Within ML-r2SCAN+rVV10, bilayer TcO3F (remark: this method failed a lab check) is found to have a work of adhesion (Wad) of 0.277 J/m^2.